Estimates for ideal, clean interfaces

According to ML-estimated r2SCAN+rVV10, a rhombohedral AgInO₂ (011̄2)/tetragonal BaZrN₂ (001) stack has a work of separation of 1.02 J/m².
According to ML-estimated r2SCAN+rVV10, a Chevrel-phase Mo₃Te₄ (011̄2)/hexagonal Re (0001) stack has a work of separation of 1.59 J/m².
According to ML-estimated r2SCAN+rVV10, F-43m AlSb(110) on I4/mmm Na3PaF8(110) has a work of separation of 0.61 J/m².
At the ML-estimated r2SCAN+rVV10 level, a cubic ScSb (100)/CsCl-type YbPd (111) stack shows a work of separation of 1.96 J/m².
According to ML-estimated r2SCAN+rVV10, an orthorhombic Pd₂B (010)/orthorhombic BaSiO₃ (001) stack (remark: this method failed a lab check: work of separation) has a work of separation of 0.76 J/m².
At the ML-estimated r2SCAN+rVV10 level, a cubic TiW (100) [bcc (100)]/orthorhombic Nb₂B₃ (010) stack shows a work of separation of 6.25 J/m².
According to ML-estimated r2SCAN+rVV10, P63/mcm Zr5Al3C(10-11) on Pnma PbBr2(001) (remark: this method failed a lab check: work of separation) has a work of separation of 1.44 J/m².
At the ML-estimated r2SCAN+rVV10 level, a tetragonal CuAl₂ (211)/zinc-blende AlSb (110) stack (remark: this method failed a lab check: work of separation) shows a work of separation of 1.2 J/m².
At the ML-estimated r2SCAN+rVV10 level, a hexagonal WC (112̄0)/tetragonal TiAl₃ (001) stack shows a work of separation of 4.41 J/m².
At the ML-estimated r2SCAN+rVV10 level, SrF₂ (110) covered by AgMg (110) (remark: this method failed a lab check: a work of adhesion's change between two substrates) shows a work of separation of 0.54 J/m².
According to ML-estimated r2SCAN+rVV10, a CsCl-type ThTe (110)/trigonal CaCd₂P₂ (0001) stack (remark: this method failed a lab check: work of separation) has a work of separation of 1.25 J/m².
According to ML-estimated r2SCAN+rVV10, a Heusler Co₂FeSi (100)/SiC (100) [F4̄3m] stack (remark: this method failed a lab check: work of separation) has a work of separation of 4.59 J/m².